Estimated by a model fitted to DFT

formula	space group	system	method	remark	result
theta-alumina	C2/m, monoclinic	Cl_O–Li_Al complex	surrogate hybrid DFT (HSE06)	-	binding energy (Fermi energy at the conduction band edge, positive if bound) 1.57 eV
β-Ga2O3	C2/m	Sb on Ga's site next to interstitial Cu	surrogate hybrid DFT (HSE06)	-	binding energy (Sb_Ga•• + Cuᵢ• ⇌ (Sb_Ga–Cuᵢ)•••, positive if bound) -0.62 eV
alpha-quartz silica	-	K_Si–Kᵢ complex	ML-predicted hybrid DFT (HSE06)	-	binding energy (K_Si′′′ + Kᵢ• ⇌ (K_Si–Kᵢ)′′, positive if bound) 3.07 eV
4H-silicon carbide	-	Ga_C–Sb_C complex	estimated hybrid DFT (HSE06)	-	binding energy (Fermi energy at the conduction band edge, positive if bound) 0.31 eV
bixbyite indium oxide	-	Mn_In–Mo_In complex	ML-estimated hybrid DFT (HSE06)	-	binding energy (Fermi energy at the conduction band edge, positive if bound) 0.15 eV
h-BN	P63/mmc	B on N's site next to Sr on B's site	estimated hybrid DFT (HSE06)	shallow levels aren't counted	E(−/2−) - E_VBM 4.77 eV
diamond-cubic germanium	-	Zn_Ge–Oᵢ complex	ML-estimated hybrid DFT (HSE06)	-	binding energy (Zn_Ge′′ + Oᵢ× + h⁺ ⇌ (Zn_Ge–Oᵢ)′, positive if bound) 0.13 eV
o-hafnium oxide	Pca2₁, orthorhombic	V_Hf–V_Hf complex	ML-predicted hybrid DFT (HSE06)	-	binding energy (V_Hf′ + V_Hf× ⇌ (V_Hf–V_Hf)′, positive if bound) 1.49 eV
zinc-blende GaP	F-43m	interstitial Cr next to interstitial Fe	ML-estimated hybrid DFT (HSE06)	shallow levels aren't counted	E_CBM - E(+/0) 0.91 eV
zinc-blende gallium antimonide	-	Be_Ga–Liᵢ complex	estimated hybrid DFT (HSE06)	-	binding energy (Be_Ga′ + Liᵢ• ⇌ (Be_Ga–Liᵢ)×, positive if bound) 0.26 eV
diamond-cubic carbon	Fd3̄m, cubic	C-vacancy-assisted migration of C-site Te, charge state +2	estimated DFT (r2SCAN)	-	migration barrier 10.28 eV
monoclinic zirconia	P2₁/c, monoclinic	V_O–Crᵢ complex	surrogate hybrid DFT (HSE06)	-	binding energy (V_O•• + Crᵢ• ⇌ (V_O–Crᵢ)•••, positive if bound) 0.22 eV